Estimates, from a fitted model

For Sn0.27Pb0.73Se, the room-temperature ML-estimated high-frequency dielectric constant is 26.2.

For LiFe2O3, the room-temperature ML-estimated high-frequency dielectric constant is 5.8.

For Rb2Ge2BCl9, the room-temperature ML-estimated high-frequency dielectric constant is 3.31.